Approximate values from a learned model for known or invented materials (not simulated directly):

Fr<sub>2</sub>SnI<sub>2</sub>Br<sub>4</sub> in I4/mmm by ML-r2SCAN+rVV10 → effective mass of a hole (m*<sub>h</sub>) 1.41 m_0